Neural-network predictions for materials that may not exist (not simulated directly)

ML-DFT-r2SCAN predicts that CrGeNbO₆ (P4₂nm, no. 102) has an ε_ion of 17.9.

ML-DFT-r2SCAN gives NaTl₂PSe₄ (Pmn2₁, no. 31) an ε_ion of 11.2.

ML-r²SCAN and HSE06 predicts that Rb₂YbAsF₁₀ (Pmmn, no. 59) has an ε_ion of 4.45.

ML-r²SCAN+rVV10 and HSE06 gives Cu₂(OH)₃F (P2₁/m, no. 11) an ε_ion of 3.26.

ML-r²SCAN+rVV10 and HSE06 predicts that RbAgUTe3 (Cmcm) has an ε_ion of 4.9.

ML-DFT-r2SCAN gives Sr23Ca9O32 (P4/mmm) an ε_ion of 19.0.

ML-r²SCAN and HSE06 gives TiRhF6 (P-1) an ε_ion of 4.11.

ML-r²SCAN+U and HSE06 predicts that Ni₂V₄MoO₁₅ (C2/c, no. 15) has an ε_ion of 6.6.

ML-r²SCAN and r²SCAN+rVV10 gives Cs₂P₂S₆ (Immm, no. 71) an ε_ion of 2.19.

ML-DFT-r2SCAN gives AuS₂O₆F₂ (P1̄, no. 2) an ε_ion of 2.05.

ML-r²SCAN and HSE06 gives CsNaAgF₆ (P4̄3m, no. 215) an ε_ion of 3.44.

ML-r²SCAN+rVV10 and HSE06 predicts that Bi₂ZnV₂O₉ (Cmc2₁, no. 36) has an ε_ion of 21.4.